Rough figures, taken from calculations and perturbed at random

- polar orthorhombic HfO2 (space group Pca2_1), defect pair of substitutional Zr on the Hf site and substitutional Zr on the Hf site (ZrHf–ZrHf): approximate hybrid DFT (HSE06) ε(0/-) − E_v 5.31 eV
- 4H-SiC, defect pair of a C self-interstitial and substitutional Sc on the Si site (C(i)–Sc(Si)): approximate hybrid DFT (HSE06) (remark: Sc_Si–C_i(+3) can rearrange into a lower defect; Sc_Si–C_i(+3) may not be converged) ε(3+/+) − E_v -0.26 eV
- alpha-Al2O3, defect pair of an O self-interstitial and an O self-interstitial (O(i)–O(i)): approximate hybrid DFT (HSE06) (remark: O_i–O_i(-4) may not be converged) ε(2-/4-) − E_v 4.97 eV
- AlN, defect pair of substitutional C on the N site and substitutional B on the Al site (CN–BAl): approximate hybrid DFT (HSE06) (remark: B_Al–C_N(+5) has rearranged away from the named sites; B_Al–C_N(+5) may not be converged; B_Al–C_N(+3) has rearranged away from the named sites) ε(5+/3+) − E_v 0.47 eV